Machine-learning estimates, not calculations

Q: What does estimated r2SCAN+rVV10 give for cubic Fe (110) grown on monoclinic NiPS₃ (001) (remark: this method failed a lab check: work of separation)?
A: The interfacial work of separation is 2.1 J/m2.